Machine-learning estimates, not calculations

InSe (0001) [P6$_3$/mmc] with a rock-salt KI (100) overlayer was studied in ML-r2SCAN+rVV10, where its ideal work of separation equals 0.2 J m⁻².
Within ML-r2SCAN+rVV10, cubic DyH$_2$ (111) with a hexagonal C (0001) overlayer is found to have an ideal work of separation of 0.8 J m⁻².
rhombohedral BaTiO$_3$ (11-20) with an orthorhombic SrHfO$_3$ (010) overlayer was studied in ML-r2SCAN+rVV10, where its ideal work of separation equals 1.5 J m⁻².
Pm-3m LuMg(110) on P-4m2 HgCdTe2(100) [zincblende (110)] was studied in ML-r2SCAN+rVV10 (remark: this method failed a lab check: work of separation), where its ideal work of separation equals 1.9 J m⁻².
orthorhombic NdGaO$_3$ (110) with an orthorhombic Si$_2$N$_2$O (100) overlayer was studied in ML-r2SCAN+rVV10, where its ideal work of separation equals 2.6 J m⁻².
orthorhombic MgTe$_2$O$_5$ (010) with a hexagonal CaIn$_2$P$_2$ (0001) overlayer was studied in ML-r2SCAN+rVV10, where its ideal work of separation equals 0.9 J m⁻².
Within ML-r2SCAN+rVV10, orthorhombic MgB$_4$ (101) with a cubic GaN (110) overlayer is found to have an ideal work of separation of 2.6 J m⁻².
Within ML-r2SCAN+rVV10, I4/mcm Zr2Si(101) on Cmcm TiSi2(010) is found to have an ideal work of separation of 3.3 J m⁻².
hexagonal LiO (10-10) with an orthorhombic SrSn (001) overlayer was studied in ML-r2SCAN+rVV10 (remark: this method failed a lab check: work of separation), where its ideal work of separation equals 0.7 J m⁻².
Within ML-r2SCAN+rVV10, a film of V (110) on YSi (111) (remark: this method has passed no lab check, and failed one on pairs that react) is found to have an ideal work of separation of 3 J m⁻².
Within ML-r2SCAN+rVV10, tetragonal PtS (101) with a cubic TaN (100) overlayer (remark: this method failed a lab check: work of separation) is found to have an ideal work of separation of 2.2 J m⁻².
tetragonal InGaAs$_2$ (100) [zincblende (110)] with an orthorhombic AgCuS (010) overlayer was studied in ML-r2SCAN+rVV10, where its ideal work of separation equals 0.7 J m⁻².
orthorhombic BaCu$_2$Se$_2$ (001) with a hexagonal TaSi$_2$ (10-10) overlayer was studied in ML-r2SCAN+rVV10 (remark: this method failed a lab check: work of separation), where its ideal work of separation equals 2.4 J m⁻².
Within ML-r2SCAN+rVV10, Fm-3m Al(111) on P63/mcm Zr5Ge3(10-10) is found to have an ideal work of separation of 3.2 J m⁻².
Within ML-r2SCAN+rVV10, Cmcm TaB(010) on R-3m CaCN2(11-20) (remark: this method failed a lab check: work of separation) is found to have an ideal work of separation of 1.8 J m⁻².
Within ML-r2SCAN+rVV10, P4/mmm MnPd(101) on Pnma Ca2Si(001) (remark: this method failed a lab check: work of separation) is found to have an ideal work of separation of 2.2 J m⁻².
Within ML-r2SCAN+rVV10, cubic Na$_2$S (110) with a cubic Ge (110) overlayer is found to have an ideal work of separation of 0.8 J m⁻².
Fm-3m RbI(110) on Pnma TlF3(101) was studied in ML-r2SCAN+rVV10, where its ideal work of separation equals 0.8 J m⁻².
P63mc ZnO(0001)A on R3m ZrCl2(0001) was studied in ML-r2SCAN+rVV10, where its ideal work of separation equals 0.5 J m⁻².
rhombohedral LaCuO$_3$ (01-12) with an orthorhombic ZrSi (010) overlayer was studied in ML-r2SCAN+rVV10, where its ideal work of separation equals 5.3 J m⁻².
SnS₂(0001) [P3̄m1]/PrCuS₂(001) [P2₁/c] was studied in ML-r2SCAN+rVV10, where its ideal work of separation equals 0.3 J m⁻².
Fe(110) on CaSnO3(001) (orthorhombic perovskite structure) was studied in ML-r2SCAN+rVV10 (remark: this method failed a lab check: a work of adhesion's change between two substrates), where its ideal work of separation equals 2.4 J m⁻².
Within ML-r2SCAN+rVV10, a film of Sc (0001) on Pd$_2$Si (10−11) (remark: this method has passed no lab check, and failed one on pairs that react) is found to have an ideal work of separation of 3.7 J m⁻².
WC-type ZrTe (10-11) with a monoclinic TaS$_3$ (10-1) overlayer was studied in ML-r2SCAN+rVV10, where its ideal work of separation equals 1.4 J m⁻².